ML-DFT-r2SCAN gives a-Si-Al-Ta-O (cation ratio Si:Al:Ta = 56:36:8) (remark: a learned potential made the glass) an estimated band gap including tail states of 4.15 eV.

ML-DFT-r2SCAN gives TlTaO$_4$ (P$\bar{1}$) an estimated energy band gap of 1.98 eV.

ML-DFT-r2SCAN predicts that a (10$\bar{1}$10)-oriented surface of TaHf$_4$N$_5$ (R$\bar{3}$m) has a workfunction of 2.73 eV.

ML-r2SCAN+rVV10 predicts that amorphous tungsten-arsenic-selenium-sulfur (29 at.% W, 28 at.% As, 26 at.% Se and 17 at.% S) (remark: a learned potential made the glass) has a tensile modulus of 48.9 GPa.

ML-DFT-r2SCAN gives amorphous Sn81Mg19 oxide (remark: a learned potential made the glass) a static dielectric constant ε$_0$ of 14.1.

ML-r2SCAN+rVV10 with HSE06 band edges predicts that the tetragonal Ag$_2$BaGeS$_4$ (001)/hexagonal BaAgP (0001) heterointerface has a valence band offset E$_v$(Ag$_2$BaGeS$_4$) − E$_v$(BaAgP) of -1.68 eV.

ML-DFT-r2SCAN gives Er$_4$GaS$_2$ (Cmcm) (remark: 4f levels left out) an estimated energy band gap of 0.00 eV.

an ML model of a dielectric-dependent hybrid + SOC gives the junction between β-Al$_{0.75}$Ga$_{1.25}$O$_3$ and β-Al$_{0.25}$In$_{0.25}$Ga$_{1.5}$O$_3$ (substrate: β-Al$_{0.25}$Ga$_{1.75}$O$_3$(010)) (remark: this method failed a lab check) a conduction band offset E$_c$(β-Al$_{0.25}$In$_{0.25}$Ga$_{1.5}$O$_3$) − E$_c$(β-Al$_{0.75}$Ga$_{1.25}$O$_3$) of -0.81 eV.